Output of a DFT surrogate for possibly hypothetical materials

Compound  Space group  Method  E_f [eV atom⁻¹]
Mn₈AlCoIr₁₀  P1̄  ML-DFT (r2SCAN)  -0.4
Ca(BH₄)₂  P4₂nm  ML-DFT (r2SCAN)  -0.3
Sc₃₁AsO₆₄  Cm  ML-DFT (r2SCAN)  -3.1
LiInTeSe  I2₁2₁2₁  ML-hybrid DFT (HSE06)  -0.9
CaZrSb  F4̄3m  ML-r²SCAN+rVV10  -0.6
Nb₉H₄C₂  P6₃mc  ML-DFT (r2SCAN)  -0.3
Ba8MnRh2  C2/m  ML-r²SCAN+rVV10  -0.1
Hf₄WO₁₁  P1̄  ML-hybrid DFT (HSE06)  -3.3
W₂Mn₅PdB₂  P4/mbm  ML-DFT (r2SCAN)  -0.1
Lu2Ni3Au3  Pnma  ML-DFT (r2SCAN)  -0.5
Ba₃Sr₂₁TiMn₇Au₄₈  P2₁/m  ML-DFT (r2SCAN)  -0.7
Na₂CdH₄  P2₁/m  ML-DFT (r2SCAN)  -0.2